Machine-learning estimates (not calculations):

Crystal & Space group & Case & Method & Remark & Result \\
\hline
MgIn$_2$Se$_2$S$_2$ & #2 & - & ML-HSE & - & predicted band gap 2.23 eV \\
Nb$_2$AlC(0001) [P6$_3$/mmc]/LiBr(100) [Fm$\bar{3}$m] interface, lattice match 2 & - & - & ML-r2SCAN+rVV10 with HSE06 band edges & this method failed a lab check & E$_c$ − E$_F$ at the interface 1.78 eV \\
Pd$_5$In$_3$–AlGaN$_2$(000$\bar{1}$) interface & - & - & ML-r2SCAN with HSE06 band edges & this method failed a lab check & E$_c$ − E$_F$ at the interface 3.08 eV \\
NbC(110)–Pt$_3$Sn(111) interface & - & - & ML-r2SCAN+rVV10 & this method failed a lab check & interfacial work of separation 3.61 J/m^2 \\
glassy Si$_{0.7}$Sc$_{0.16}$Sr$_{0.14}$O$_{1.55}$N$_{0.153}$ & - & - & ML-r²SCAN & a learned potential made the glass & ΔE$_f$ -2.92 eV atom⁻¹ \\
SrCd$_3$S$_4$ & #215 & - & ML-r2SCAN and r2SCAN+rVV10 & - & static ε$_r$ 8.4 \\
Al4C2SeS & I-4 & Si on Al's site & ML-r2SCAN with HSE06 band edges & further charges may be stable & trap level E$_t$ − E$_v$ (+/0) 2.21 eV \\
CsBa2Nb3O10 & P4/mmm & - & ML-r²SCAN & - & formation enthalpy -3.06 eV atom⁻¹ \\
Dy$_2$Ge$_4$O$_{11}$ & #84 & - & ML-r²SCAN & - & bulk elastic modulus 128 GPa \\
junction between CdSe and InAs, coherently strained to (001)-oriented GaSb & - & - & ML-HSE06+SOC & this method failed a lab check & E$_v$(CdSe) - E$_v$(InAs) -0.78 eV \\
ScNi$_2$Ga–AlAs(001) interface & - & - & ML-r²SCAN & - & interface energy 0.22 J/m^2 \\
Mo$_2$C–AlGaN$_2$(10$\bar{1}$0) interface & - & - & ML-r²SCAN & - & interface energy 2.31 J/m^2 \\
SrMoO4 & I41/a & Sr migration by the interstitial mechanism, charge: 2, path: the easiest & ML-HSE06 on a learned potential's paths & - & migration barrier 0.37 eV \\
glassy Si$_{0.61}$Al$_{0.17}$B$_{0.15}$Ca$_{0.07}$O$_{0.725}$N$_{0.697}$ & - & - & ML-r2SCAN+rVV10 & a learned potential made the glass & Young's modulus 139 GPa \\
La$_2$Zr$_2$O$_7$ & #12 & Cu incorporated on the Zr sublattice, in the growth that favours it most & ML-r2SCAN with HSE06 band edges & further charges may be stable & energy of defect formation with the Fermi level at the gap centre 1.94 eV \\
SrMg$_2$Sc$_6$O$_{12}$ & #47 & - & ML-r²SCAN & - & shear elastic modulus 94 GPa \\
amorphous Si63Ni31Cu6 oxide & - & - & ML-r²SCAN & a learned potential made the glass & static relative permittivity ε$_r$ 5.58 \\
BaCa$_2$GeO$_5$ & #71 & - & ML-r²SCAN & - & shear elastic modulus 68 GPa \\
InBiTe & #164 & neutral missing In atom, In-rich & ML-r2SCAN+rVV10 & - & formation energy E$_f$ 1.26 eV \\
BiCr$_6$S$_8$ & #148 & (11$\bar{2}$0) slab & ML-RPBE & - & OH adsorption energy (RPBE) -0.25 eV \\
PuO$_3$ & #164 & - & ML-r²SCAN & - & predicted band gap 0.40 eV \\
glassy Al$_{0.87}$Zr$_{0.13}$O$_{0.75}$N$_{0.543}$ & - & - & ML-r2SCAN+rVV10 & a learned potential made the glass & energy of formation -2.43 eV atom⁻¹ \\
glassy (SiO$_2$)$_{0.824}$(Nb$_2$O$_5$)$_{0.118}$(P$_2$O$_5$)$_{0.059}$ & - & - & ML-r2SCAN+rVV10 & a learned potential made the glass & dens. 2.64 g/cm³ \\
V9Cr3TeS3 & C2/m & - & ML-r2SCAN, from the Fermi surface & - & average plasma frequency ω$_p$ 1.75 eV \\
LiPd(0001) [P$\bar{6}$m2]/Ge$_2$As$_2$Te$_5$(0001) [P$\bar{3}$m1] interface & - & - & ML-r2SCAN+rVV10 with HSE06 band edges & this method failed a lab check & E$_c$ − E$_F$ at the interface 0.06 eV \\
RaMgOSe & #186 & - & ML-r2SCAN+rVV10 & - & hole mass 1.56 mₑ \\
ZrZn$_{12}$ & #204 & Zn and Zr on each other's sites, charge: 0 & ML-r²SCAN & - & formation energy of a close antisite pair 2.28 eV \\
a-Hf$_{0.7}$Nb$_{0.3}$O$_{2.15}$/GaN interface & - & - & ML-r2SCAN with hybrid band edges & a learned potential made the glass; this method failed a lab check & electron barrier height 1.22 eV \\
Nd2Zn5Sn & Cmcm & - & ML-r²SCAN & - & unscreened plasma frequency 2.92 eV \\
Ru gate on a-HfSiO$_4$ & - & - & ML-r²SCAN & a learned potential made the glass & rigid work of separation 1.10 J/m^2 \\
Bi$_4$OTe$_3$IF$_3$ & #156 & - & ML-r²SCAN & - & formation enthalpy -1.16 eV atom⁻¹ \\
Pu$_3$Ga$_3$Ni$_5$Ge$_2$O$_2$ & #6 & (001) slab & ML-r²SCAN & - & work function 3.35 eV \\